Estimates for ideal, clean interfaces

formula, method, remark, interfacial work of separation [J m⁻²]
CsCl-type HoHg(110)/trigonal Ti3O(0001), surrogate r2SCAN+rVV10, -, 3.12
cubic LaSn3(110)/γ-AgI(110), surrogate r2SCAN+rVV10, this method failed a lab check: work of separation, 1
tetragonal Ni2B(110)/hexagonal LiPd(10-10), surrogate r2SCAN+rVV10, -, 3.27
P63/mmc Co(0001) on P4/nmm AcOCl(001), surrogate r2SCAN+rVV10, this method failed a lab check: work of separation, 0.58
cubic Mo3Ge(111)/tetragonal FePt(101), surrogate r2SCAN+rVV10, -, 3.73
P63/mcm Y5Si3(10-10) on P-31c Ti3O(10-11), surrogate r2SCAN+rVV10, -, 3.06
monoclinic NbTe2(20-1)/rhombohedral RbLaO2(0001), surrogate r2SCAN+rVV10, this method failed a lab check: work of separation, 0.38
B2 HoRh(111)/monoclinic Ni3Sn4(001), surrogate r2SCAN+rVV10, -, 2.9
P-4m2 InGaAs2(100) [zincblende (110)] on P63/mmc InGaO3(11-20), surrogate r2SCAN+rVV10, -, 1.03
anti-ThCr2Si2-type Gd2BiO2(001)/δ-Ni2Si(001), surrogate r2SCAN+rVV10, -, 2.83
I4/mmm BaO2(001) on F-43m ZnTe(100), surrogate r2SCAN+rVV10, -, 0.45
hexagonal HfB2(10-11)/γ′-Cu3Al(100), surrogate r2SCAN+rVV10, -, 3.25
delafossite PtCoO2(01-12)/trigonal CaMg2N2(10-11), surrogate r2SCAN+rVV10, this method failed a lab check: work of separation, 1.21
rhombohedral KTbS2(0001)/InSe(0001) [P63/mmc], surrogate r2SCAN+rVV10, -, 0.23
orthorhombic SrZrO3(001)/hexagonal WSe2(0001), surrogate r2SCAN+rVV10, -, 0.38
L12 ScRh3(110)/cubic GaP(110), surrogate r2SCAN+rVV10, this method failed a lab check: work of separation, 3.35